Surrogate-model predictions

3C-SiC, Sb in place of one Si atom paired with a H interstitial | ML-predicted HSE06 | charge-neutral pair binding energy 1.62 eV
monoclinic HfO2 (P21/c), extra Co atom between lattice sites paired with the Sr_Hf substitutional defect at nearest-neighbour distance | surrogate HSE06 | neutral binding energy 5.78 eV